Predictions of a model fitted to DFT for materials that may not exist (not first-principles results)

ML-r2SCAN+rVV10 run on I41/amd Mo2N(001) on F-43m AlAs(100) (remark: this method failed a lab check) finished: work of separation = 2.30 J/m²
ML-PBEsol run on RuCrV2(311) surface (space group Fm-3m) finished: surface energy = 3.50 J/m2
ML-r2SCAN run on SiC4H8Br4 (space group P-421c), (102) surface finished: ionization energy = 6.38 eV
ML-r2SCAN run on Hf2Ni/Si (001) stack finished: interface energy = -0.25 J/m²